Predictions of a model fitted to DFT for possibly hypothetical materials (not simulated directly):

When the PdCu3/In2AsP(110) contact is calculated with ML-r²SCAN with HSE06 band edges (remark: this method failed a lab check), the barrier height ΦBn is -0.03 eV.
We ran ML-r²SCAN on the (110) surface of CsRbLi4P2 (I-4) and found that its ionization potential is 2.34 eV.